Output of a DFT surrogate for known or invented materials.

At the ML model of a learned potential level, amorphous aluminum silicon titanium oxide (Al$_{0.68}$Si$_{0.22}$Ti$_{0.1}$O$_{1.66}$) shows a density of 2.82 g/cm3.
At the ML model of a learned potential level, amorphous S-As-Ge-Se (25 at.% As, 20 at.% Ge and 10 at.% Se, balance S) shows a density of 3.23 g/cm3.
At the ML model of a learned potential level, amorphous S-Si-Ga-As (17 at.% Si, 15 at.% Ga and 12 at.% As, balance S) shows a density of 2.56 g/cm3.
According to an ML model of a learned potential, amorphous Si70Al18Sr12 oxide has a density of 2.57 g/cm3.
At the ML model of a learned potential level, amorphous S-Si-Ga (34 at.% Si and 16 at.% Ga, balance S) shows a density of 2.51 g/cm3.
According to an ML model of a learned potential, amorphous As-Te-Se (35 at.% Te and 29 at.% Se, balance As) has a density of 4.90 g/cm3.
At the ML model of a learned potential level, amorphous Ge19Si19Se51S11 shows a density of 3.47 g/cm3.
According to an ML model of a learned potential, amorphous Te-Ge-Si (20 at.% Ge and 12 at.% Si, balance Te) has a density of 4.92 g/cm3.
At the ML model of a learned potential level, amorphous Se-Te-Ga-Sb (33 at.% Te, 8 at.% Ga and 6 at.% Sb, balance Se) shows a density of 5.05 g/cm3.
At the ML model of a learned potential level, amorphous Se-As-Te (32 at.% As and 23 at.% Te, balance Se) shows a density of 4.66 g/cm3.
According to an ML model of a learned potential, amorphous As42La30Al28 oxynitride with 39% N has a density of 4.82 g/cm3.
According to an ML model of a learned potential, amorphous S-Ge-Sb (36 at.% Ge and 8 at.% Sb, balance S) has a density of 3.43 g/cm3.